ML-r2SCAN predicts that HfTa2Pd4P4 (Pm) has an average sound speed v_avg of 2.86 km s⁻¹.
ML-r2SCAN predicts that BaYZn2 (C2) has an average sound speed v_avg of 2.02 km s⁻¹.
ML-r2SCAN+U gives Mg3Mn3V8Sb3O33 (Cmmm) an average sound speed v_avg of 4.05 km s⁻¹.
ML-r2SCAN gives Nd5O4(TeO3)2F3 (C2/m) an average sound speed v_avg of 2.76 km s⁻¹.
ML-r2SCAN gives Pd4ZnSi (Pmc21) an average sound speed v_avg of 2.39 km s⁻¹.
ML-r2SCAN predicts that Sc6Al8Ga8Ir7 (Fm-3m) has an average sound speed v_avg of 3.22 km s⁻¹.
ML-r2SCAN gives FAl3V8 (P3m1) an average sound speed v_avg of 3.95 km s⁻¹.
ML-r2SCAN predicts that Re2NbPt3 (P4mm) has an average sound speed v_avg of 3.09 km s⁻¹.
ML-r2SCAN predicts that La2NbSiGe (P-3m1) has an average sound speed v_avg of 2.78 km s⁻¹.
ML-r2SCAN+rVV10 gives Rb4CdAs2 (R-3m) an average sound speed v_avg of 1.51 km s⁻¹.
ML-r2SCAN gives K2Na3Cu6Ni10Ag4 (P42/mnm) an average sound speed v_avg of 2.34 km s⁻¹.
ML-r2SCAN gives Zr2Sn3In (Fmmm) an average sound speed v_avg of 2.87 km s⁻¹.
ML-r2SCAN predicts that MgCa2S3 (Immm) has an average sound speed v_avg of 4.55 km s⁻¹.
ML-r2SCAN predicts that Ca2CoAl4Ge2 (I4/mmm) has an average sound speed v_avg of 4.15 km s⁻¹.
ML-r2SCAN predicts that Au4PtIn (Cmmm) has an average sound speed v_avg of 1.33 km s⁻¹.
ML-r2SCAN predicts that V3Rh (Cmcm) has an average sound speed v_avg of 3.90 km s⁻¹.